Estimates for ideal, clean interfaces

- Ru (10-10)/Sb2Se3 (100) interface: surrogate r²SCAN+rVV10 (remark: this method failed a lab check: work of separation) work of separation 2.4 J/m²
- P4/nmm InBi(102) on I4/mcm W5Si3(101): surrogate r²SCAN+rVV10 work of separation 2.1 J/m²